Task: estimate the ML-r²SCAN+U and HSE06 result for copper tungstate (#74).
Answer: refractive index 2.05

Q: What does ML-r²SCAN+U, of the electrons alone, at long wavelengths give for Ca2GeO4 (Pnma)?
A: The refractive index is 1.73.

Q: What does ML-HSE give for Li$_2$CdSiO$_4$ (#31)?
A: The refractive index is 1.72.

Q: What does ML-HSE give for AgAlGeS$_4$ (#82)?
A: The refractive index is 2.25.

Task: estimate the ML-HSE result for Al$_4$IrF$_{15}$ (#25).
Answer: refractive index 1.447

Task: estimate the ML-r²SCAN result for cadmium diphosphide (#96).
Answer: refractive index 2.97

Task: estimate the ML-r²SCAN result for magnesium orthosilicate (#62).
Answer: refractive index 1.646

Q: What does ML-r²SCAN+U and HSE06 give for CaBi$_2$FeO$_6$ (#146)?
A: The refractive index is 2.50.

Q: What does ML-r²SCAN give for Li$_3$InMo$_2$O$_6$(AsO$_4$)$_2$ (#2)?
A: The refractive index is 1.92.

Task: estimate the ML-HSE result for gadolinium orthogallate (#160).
Answer: refractive index 2.00

Task: estimate the ML-r²SCANh, of the electrons alone, at long wavelengths result for cadmium metavanadate (#146).
Answer: refractive index 2.29

Task: estimate the ML-r²SCAN and r²SCAN+rVV10 result for PdAs2F12 (P-1).
Answer: refractive index 1.530

Task: estimate the ML-HSE result for K1 O36 P12 Rb2 Y3 (P2<sub>1</sub>3, no. 198).
Answer: refractive index 1.527

Q: What does ML-r²SCAN, of the electrons alone, at long wavelengths give for MgGa$_2$ZrN$_4$ (#31)?
A: The refractive index is 2.36.

Q: What does ML-HSE give for RhAsTe (#198)?
A: The refractive index is 4.47.

Task: estimate the ML-HSE result for calcium titanate (#161).
Answer: refractive index 2.18

Q: What does ML-r²SCAN and HSE06 give for SrPdF$_6$ (#2)?
A: The refractive index is 1.666.

Task: estimate the ML-PBEsol+U result for LiAlSi$_3$O$_8$ (#2).
Answer: refractive index 1.560

Task: estimate the ML-r²SCAN result for AgMgP$_3$ (#12).
Answer: refractive index 3.36

Task: estimate the ML-r²SCAN+U and HSE06 result for NiMnCr$_2$O$_6$ (#146).
Answer: refractive index 2.49

Task: estimate the ML-r²SCAN and PBEsol+U result for TlMnAs$_3$S$_6$ (#159).
Answer: refractive index 2.73

Task: estimate the ML-r²SCAN, of the electrons alone, at long wavelengths result for Fr$_2$HfAs$_2$ (#132).
Answer: refractive index 2.53

Q: What does ML-r²SCAN give for NaVSe2 (P63/mmc)?
A: The refractive index is 3.34.

Task: estimate the ML-r²SCAN result for Cd$_3$SeS$_2$ (#9).
Answer: refractive index 2.43